Surrogate-model predictions for real and hypothetical materials:

[ML-DFT-r2SCAN] MgSn4ZnGa2 (space group P4/mmm): density = 6.4 g/cm³
[ML-r2SCAN+rVV10 shifted to the HSE06 gap] CaAl2As5P15 (space group P3): real part of the refractive index at 589 nm with the electric field perpendicular to c = 3.6
[ML-DFT-r2SCAN] Mg5Ga34Pt21Au7 (space group P4/mmm): C13 = 114 GPa
[ML-DFT-r2SCAN] YPd5Cu4 (space group Cmmm): density of states at the Fermi level = 0.27 per eV per atom
[ML-DFT-r2SCAN] NdAg2Si2 (space group I4/mmm): product of resistivity and electron mean free path along the most favourable axis = 19 ×10⁻¹⁶ Ω m²
[ML-r2SCAN+rVV10] SnO2 (100) covered by InGaAs2 (112) [zincblende (110)], coincidence cell 2: shortest nearest-neighbor distance across the interface = 1.9 Å
[ML-DFT-r2SCAN] HfV2Co9 (space group R-3m): product of resistivity and electron mean free path along the most favourable axis = 13 ×10⁻¹⁶ Ω m²
[ML-DFT-r2SCAN] KV5S8 (space group R3): spontaneous magnetization = 0.31 T